crystal  symmetry  theory  result
C18H12AuTe12  P-1  ML-r2SCAN+rVV10  σ_abs/V for a small spherical nanoparticle in water at λ = 700–1350 nm 4.26 μm²/μm³
Au₂Ge₄O₁₁  C2/c  ML-r2SCAN  stabilisation energy of the electron polaron 171 meV